Crystal, Space group, System, Theory, Work function [eV]
LiRbN, P4/nmm, (111) surface, ML-r²SCAN+rVV10, 1.97